Q: What does ML-r2SCAN+rVV10 give for a stack of two TaFe2Te2 monolayers (remark: this method failed a lab check)?
A: The work of separation is 0.370 J/m².